- Sc8C3OSe4 (space group R-3m, #166): ML-r2SCAN meta-GGA stiffness coefficient c33 230 GPa
- CsAu2In2 (space group C2/m, #12): ML-r2SCAN meta-GGA stiffness coefficient c33 50 GPa
- MgPdSc2Ga (space group Cmcm): ML-r2SCAN meta-GGA stiffness coefficient c33 128 GPa
- TbAg2Si2 (space group I4/mmm): ML-r2SCAN meta-GGA stiffness coefficient c33 189 GPa
- Ca2Cu(BO3)2 (space group C2/m): ML-r2SCAN meta-GGA stiffness coefficient c33 144 GPa
- MgReN3 (space group Fmmm, #69): ML-r2SCAN meta-GGA stiffness coefficient c33 147 GPa
- ZrScTi2Ag3Sn6As3 (space group P2/m, #10): ML-r2SCAN meta-GGA stiffness coefficient c33 132 GPa
- Ca4Zn8Ga6BAu (space group P4/mmm, #123): ML-r2SCAN meta-GGA stiffness coefficient c33 114 GPa